Calculated results with some random noise added

| formula | symmetry | case | theory | remark | result |
|---|---|---|---|---|---|
| hexagonal boron nitride | - | substitutional aluminum impurity at the boron site next to a substitutional silicon impurity at the boron site (AlB–SiB) | approximate hybrid DFT (HSE06) | - | (1+/0) charge transition level above the VBM 3.32 eV |
| cubic indium oxide | - | substitutional nitrogen impurity at the oxygen site next to an oxygen vacancy (NO–VO) | approximate hybrid DFT (HSE06) | the host may rearrange around N_O–v_O(+6); N_O–v_O(+6) may not be converged; the host may rearrange around N_O–v_O(+4) | (6+/4+) charge transition level above the VBM 0.61 eV |
| hafnium oxide | Pca2_1 | substitutional nitrogen impurity at the oxygen site next to a substitutional tantalum impurity at the hafnium site (NO–TaHf) | approximate hybrid DFT (HSE06) | some electrons of N_O–Ta_Hf(-4) may be the host's own; some electrons of N_O–Ta_Hf(-5) may be the host's own; N_O–Ta_Hf(-5) may not be converged | (4-/5-) charge transition level above the VBM 5.68 eV |
| bixbyite scandium oxide | - | oxygen vacancy (VO) | approximate hybrid DFT (HSE06) | - | (2+/1+) charge transition level above the VBM 3.44 eV |
| 4H-silicon carbide | - | substitutional vanadium impurity at the silicon site next to a hydrogen interstitial defect | approximate hybrid DFT (HSE06) | - | (0/1-) charge transition level above the VBM 2.14 eV |
| ordered Hf0.5Zr0.5O2 | Pc | substitutional lanthanum impurity at the zirconium site next to a substitutional tungsten impurity at the hafnium site (LaZr–WHf), long-range-ordered alloy | approximate hybrid DFT (HSE06) | some electrons of La_Zr–W_Hf(-4) may be the host's own; some electrons of La_Zr–W_Hf(-5) may be the host's own; La_Zr–W_Hf(-5) may not be converged | (4-/5-) charge transition level above the VBM 5.63 eV |
| zinc-blende CdTe | F-43m | vacancy of Te next to interstitial H | approximate hybrid DFT (HSE06) | - | (1+/1-) charge transition level above the VBM 1.74 eV |
| diamond cubic silicon | Fd-3m | substitutional bismuth dopant next to a native silicon interstitial (Bi_Si–Si_i) | approximate hybrid DFT (HSE06) | - | (1+/0) charge transition level above the VBM 0.66 eV |
| zinc-blende aluminum arsenide | F-43m | substitutional oxygen impurity at the arsenic site (OAs) | approximate hybrid DFT (HSE06) | - | (0/1-) charge transition level above the VBM 0.96 eV |
| ZB gallium arsenide | - | arsenic vacancy next to a gallium vacancy (VAs–VGa) | approximate hybrid DFT (HSE06) | - | (1+/0) charge transition level above the VBM 0.1 eV |
| hexagonal gallium nitride | - | substitutional carbon impurity at the gallium site next to a substitutional fluorine impurity at the nitrogen site (CGa–FN) | approximate hybrid DFT (HSE06) | - | (2+/0) charge transition level above the VBM 3.01 eV |
| wurtzite aluminum nitride | P6_3mc | substitutional gallium impurity at the aluminum site next to a substitutional silicon impurity at the aluminum site (GaAl–SiAl) | approximate hybrid DFT (HSE06) | - | (1+/1-) charge transition level above the VBM 5.67 eV |